Estimates, from a fitted model

Columns: ML-estimated forbidden gap [eV]; ML-estimated melting point [K]
HSb | 1.4 397
Cd₀.₀₈Hg₀.₉₂Te | 0.16 898
BrPTe | 1.8 526
KOS₂ | 2.7 521
Ca₂Cs₀.₈Nb₃O₁₀Rb₀.₂ | 3.5 1738
Br2Cs2IK | 6.0 860
Na0.98Li0.02F | 10.9 1207
Be3P2 | 1.6 1981
AsLiRb₂S₄ | 2.9 896
As₂Co₃O₈ | 3.4 1493
Te₄Tl₂Zn₃ | 1.4 1049
Sb6Br3O7F | 2.9 771
LiNdO₂ | 5.1 1932
Cd₀.₄₆Hg₀.₅₄Te | 0.37 1043
BeCu₂S₄Sn | 1.7 1325
NaO₁₀S₄Y | 4.6 711
Tl₆Se₀.₇₅Te₀.₂₅I₄ | 1.8 705
CoLaS₃ | 0.58 1460
AlGe | 0.75 829
BiGaO₉Se₃ | 4.0 935
Ag₂SiSe₀.₈S₂.₂ | 2.5 990
HfO₅Te | 3.8 1766
SrSe0.05O0.95 | 5.0 2526
C₄Ga₄Si | 2.0 1454
BaSr₀.₂₅Ca₀.₇₅Ag₂P₂ (P-3m1, No. 164) | 1.1 1388
AgSnTe₄V | 0.16 919
Cs₀.₈K₀.₂CeS₂ | 2.6 1803
CF2.4Cl1.6 | 8.4 145
Rb₃Sb₁.₉Bi₀.₁Br₉ | 2.4 866
Cs₅Cu₃I₂Br₀.₁Cl₅.₉ | 3.7 655
SnS₁.₇₂Se₀.₂₈ | 1.9 995
Ca₂LaO₆Sb | 4.1 2283